Approximate values from a learned model (not calculations).

SmRuGe (P4/nmm); ML-DFT (r2SCAN); K/G 1.97
Dy<sub>6</sub>Mg<sub>5</sub>Ru (Cmmm); ML-DFT (r2SCAN); K/G 1.87
CaMg<sub>6</sub>NiSn (P6<sub>3</sub>/mmc); ML-DFT (r2SCAN); K/G 1.94
KGdCu<sub>2</sub>P<sub>2</sub> (P-3m1); ML-DFT (r2SCAN); K/G 1.45